Estimates, from a fitted model

For each compound: ML-estimated band gap [eV]; ML-estimated formation enthalpy [eV/atom]; ML-estimated Debye temperature Θ_D [K]
Cd0.39Hg0.61Se, 0.64, -0.41, 160
Ba0.08Ca0.92AgSb, 0.66, -0.73, 240
ZrGeTe3.4S0.6, 0.66, -0.68, 190
C2/m Ta4K2O11, 3.97, -3.0, 360
Rb3Sc2I9, 2.71, -1.6, 120
Immm SrY2NiO5, 2.48, -3.1, 420
AgAlCr4S8, 1.62, -0.9, 340
F-43m ZnS0.97Se0.03, 3.55, -1.0, 340